## Ir₆RuMn (space group P4/mmm)
ML-r2SCAN meta-GGA results
free-carrier plasma frequency: 5.8 eV